Within ML-r2SCAN+rVV10 with HSE06 band edges, RuAl (110) on scheelite-type LiYF4 (101) is found to have an n-type barrier height of 4.0 eV.
Within ML-r2SCAN+rVV10 with HSE06 band edges, Rh (001) on SiC (110) (zinc blende type) is found to have an n-type barrier height of 0.9 eV.
Within ML-r2SCAN+rVV10 with HSE06 band edges, Pt(111) on HfGeO4(112) (scheelite structure) is found to have an n-type barrier height of 3.4 eV.
Within ML-r2SCAN+rVV10 with HSE06 band edges, CoAl (110) on orthorhombic perovskite-type SrHfO3 (001) is found to have an n-type barrier height of 2.0 eV.
Within ML-r2SCAN+rVV10 with HSE06 band edges, Ir (001) on wolframite-type InTaO4 (−111) is found to have an n-type barrier height of 2.4 eV.
Zn (0001) on olivine-type BeAl2O4 (101) was studied in ML-r2SCAN+rVV10 with HSE06 band edges, where its n-type barrier height equals 4.2 eV.
Within ML-r2SCAN+rVV10 with HSE06 band edges, Au (001) on wolframite-type MgWO4 (010) is found to have an n-type barrier height of 1.5 eV.
Na (110) on TiO2 (001) (brookite type) was studied in ML-r2SCAN+rVV10 with HSE06 band edges, where its n-type barrier height equals 0.2 eV.
Ta (110) on wolframite-type InTaO4 (−111) was studied in ML-r2SCAN+rVV10 with HSE06 band edges, where its n-type barrier height equals 1.4 eV.
Zn (0001) on cubic perovskite-type KTaO3 (110) was studied in ML-r2SCAN+rVV10 with HSE06 band edges, where its n-type barrier height equals -0.5 eV.
Ag (001) on rock salt-type LiCl (110) was studied in ML-r2SCAN+rVV10 with HSE06 band edges, where its n-type barrier height equals 3.7 eV.
Pt (111) on X2 oxyorthosilicate-type Y2SiO5 (001) was studied in ML-r2SCAN+rVV10 with HSE06 band edges, where its n-type barrier height equals 4.2 eV.
Ir (111) on SrO-terminated cubic perovskite-type SrTiO3 (001) was studied in ML-r2SCAN+rVV10 with HSE06 band edges, where its n-type barrier height equals 1.8 eV.
Cu (111) on berlinite-type GaPO4 (01−12) was studied in ML-r2SCAN+rVV10 with HSE06 band edges, where its n-type barrier height equals 2.5 eV.
V (110) on Ga2O3 (01−12) (corundum type) was studied in ML-r2SCAN+rVV10 with HSE06 band edges, where its n-type barrier height equals 0.5 eV.
Cd(0001) on Sc2O3(110) (bixbyite structure) was studied in ML-r2SCAN+rVV10 with HSE06 band edges, where its n-type barrier height equals 2.2 eV.